Estimates only: a machine-learned model predicted what each named method would give, and no value below is a calculation or measurement. Some random noise has been added.

The surrogate r2SCAN+rVV10 value of the relaxed film-substrate work of separation for the Ga (010)/MgF$_{2}$ (110) stack with Cl at a coverage of 1.25 ML between the layers (remark: this method failed a lab check: a work of adhesion's change between two substrates) is 0.43 J m⁻².
For the Cu (001)/W$_{2}$C (111) interface after the addition of Cr at an areal density of 10.2 nm^-2 (remark: this method has passed no lab check, and failed one on pairs that react), the relaxed interfacial work of separation at the surrogate r2SCAN+rVV10 level of theory is 4.2 J m⁻².
For the work of separation for the CuAu (101)/Zr-terminated ZrB$_{2}$ (0001) boundary decorated with 0.58 ML of F (remark: not checked against measurements), the surrogate DFT-r2SCAN value is about 0.3 J m⁻².
Within the surrogate r2SCAN+rVV10 approximation, the interfacial work of separation (both surfaces relaxed, impurity retained by the one that binds it more strongly) for the W (110)-on-N-terminated ε-TaN-structured TaN (11-21) interface carrying an amount of Si equivalent to 1/3 ML (remark: this method has passed no lab check, and failed one on pairs that react) takes the value 3.44 J m⁻².
The surrogate r2SCAN+rVV10 functional places the relaxed interfacial work of separation for tetragonal zirconia-structured ZrO$_{2}$ (001) covered first with an amount of C equivalent to 1.43 ML and then with In (101) (remark: this method failed a lab check: a work of adhesion's change between two substrates) at 0.5 J m⁻².
Note on the Pd (111)/polar orthorhombic hafnia-structured ZrO$_{2}$ (110) stack with N at a coverage of 0.55 ML between the layers (remark: this method failed a lab check: a work of adhesion's change between two substrates): separation energy per unit area (after relaxation, impurity kept on the side that minimizes the energy) with surrogate r2SCAN+rVV10 is 0.7 J m⁻².
